ML estimates for possibly hypothetical materials

monoclinic In4TiO8 (space group C2/m), interstitial H atom
functional: ML-r2SCAN, against HSE06's band edges
min(E_T − E_V, E_C − E_T) for the deepest defect level: 0.391 eV